Values estimated by a neural network for materials that may not exist (not first-principles results)

| crystal | symmetry | case | method | remark | result |
|---|---|---|---|---|---|
| Re(0001) on BaO-ended BaZrO3(001) (cubic perovskite structure) | - | - | ML-r2SCAN+rVV10 with HSE06 band edges | - | electron barrier 1.52 eV |
| K5Li15V12O40 | P1 | - | ML-r2SCAN meta-GGA | - | electronic permittivity by r2SCAN 2.91 |
| Ni3Au gate on amorphous HfO2, interfacial oxygen 7 nm⁻² | - | - | ML-r2SCAN meta-GGA | a learned potential made the glass | unrelaxed work of separation 2.47 J/m² |
| CdS(10-10) covered by Nb3Ge | - | - | ML-r2SCAN with HSE06 band edges | this method failed a lab check | electron barrier 0.21 eV |
| AlRu2Sb5 | P4/mmm, no. 123 | - | ML-r2SCAN+rVV10 | - | energy of formation -0.11 eV/atom |
| CuLaMgP2 | P3m1, no. 156 | at 300 K | ML-r2SCAN+rVV10 | - | isotopically pure lattice thermal conductivity 3.03 W/(m K) |
| Cl2HIn | C2/c, no. 15 | - | ML-r2SCAN+rVV10 | - | predicted band gap 3.46 eV |
| Ag9Au7Se10Ti | P4/mcc, no. 124 | temperature: 300 | ML-r2SCAN meta-GGA | - | mean lattice thermal conductivity with one isotope of each element at 300 K by the Boltzmann equation in r2SCAN 0.40 W/(m K) |
| Mo3Ti4Zn | Pmmm, no. 47 | - | ML-r2SCAN meta-GGA | - | bulk modulus 161 GPa |
| W(110)/single-layer Bi2Te3 | - | - | ML-r2SCAN+rVV10 | - | unrelaxed work of separation 3.25 J/m² |
| FeO12V4 | P1, no. 1 | at 300 K | ML-r2SCAN+U | - | isotopically pure lattice thermal conductivity 2.06 W/(m K) |
| Ge-Te-Se glass (37 at.% Te and 12 at.% Se, balance Ge) | - | - | ML-r2SCAN meta-GGA | a learned potential made the glass | static dielectric constant 29.5 |
| As3Sc2Y | Immm, no. 71 | neutral As vacancy, As-rich | ML-r2SCAN meta-GGA | - | defect formation energy 3.26 eV |
| Ti-Zr-Y-Sc-O glass (cation ratio Ti:Zr:Y:Sc = 31:30:23:16) | - | - | ML-r2SCAN with HSE06's shift | a learned potential made the glass; this method failed a lab check | predicted Tauc gap 4.46 eV |
| Al5MgB4N4 | R-3m | - | ML-GGA-PBEsol | - | phonon-limited resistivity at 300 K 17.2 μΩ cm |
| Si24.8Al14O42.2N19 glass | - | - | ML-r2SCAN+rVV10 | a learned potential made the glass | Young's modulus 142 GPa |
| interface of SrZrO3 with BiYO3, (001) orientation, at the in-plane lattice constant of Ba0.5Ca0.5Sn0.75Ti0.25O3 | - | - | an ML model of a dielectric-dependent hybrid + SOC | this method failed a lab check | hole barrier from the first layer into the second -1.56 eV |
| interface between Al(111) and AlF3(11−20) | - | - | ML-r2SCAN+rVV10 with HSE06 band edges | - | electron barrier 1.41 eV |
| CaSn2P2 | P42mc | Ca vacancy, in the growth that favours it most | ML-r2SCAN with HSE06 band edges | further charges may be stable | formation energy with Fermi level in mid gap 0.77 eV |
| CuP2F12 | P-1 | (001) surface, from the bulk band edges | ML-r2SCAN+rVV10 | - | ionization energy 9.62 eV |
| CTeZr3 | Cmcm, no. 63 | - | ML-r2SCAN meta-GGA | - | predicted band gap 0.00 eV |
| Ia-3d Y3Al5O12(110) on F-43m GaAs(100), fit 2 | - | - | ML-r2SCAN+rVV10 | this method failed a lab check | work of separation 1.43 J/m² |
| ScSn | Pm-3m | Sc and Sn on each other's sites, charge: 0 | ML-r2SCAN meta-GGA | - | energy to exchange two nearby atoms 1.66 eV |
| Rh | Im-3m, no. 229 | isolated S solute atom | ML-r2SCAN meta-GGA | - | heat of solution from its element 1.01 eV |